formula, method, remark, barrier height ΦBp [eV]
cubic Ca(111) contact on cubic CsBr(110), ML-r²SCAN+rVV10 with HSE06 band edges, this method failed a lab check, 4.77
cubic ThN(100) contact on cubic K2Se(110), ML-r²SCAN+rVV10 with HSE06 band edges, this method failed a lab check, 2.83
Fd-3m YRh2(110) on Pmc21 ScAlN2(100) [wurtzite (11-20)], ML-r²SCAN+rVV10 with HSE06 band edges, this method failed a lab check, 2.14
TiSi2(010) (Cmcm) contact on cubic AlAs(110), ML-r²SCAN+rVV10 with HSE06 band edges, this method failed a lab check, 1.03
I4/mmm MoSi2(110) on P4/nmm BaZrN2(001), ML-r²SCAN+rVV10 with HSE06 band edges, this method failed a lab check, 1.09
fcc Au(100) contact on trirutile Bi2MgO6(101), ML-r²SCAN+rVV10 with HSE06 band edges, this method failed a lab check, 1.72
Pnma SrRuO3(100) on Pmc21 InGaN2(100) [wurtzite (11-20)], ML-r²SCAN+rVV10 with HSE06 band edges, this method failed a lab check, 1.24
P4/mmm MnAl(201) on P-4m2 InGaSb2(100) [zincblende (110)], ML-r²SCAN+rVV10 with HSE06 band edges, this method failed a lab check, 0.24